Estimated by a model fitted to DFT

ML-estimated HSE06 gives a vacancy of Hf next to a vacancy of Zr in HfZrO4 in Pc (an ordered alloy) a binding energy (positive if they attract) (between neutral defects) of 1.33 eV.
surrogate HSE06 predicts that the Y_Ga–Sb_Ga pair in alpha-gallium mononitride has a binding energy (positive if they attract) (Sb_Ga(+2) + Y_Ga(0) → Sb_Ga–Y_Ga(+2)) of 0.02 eV.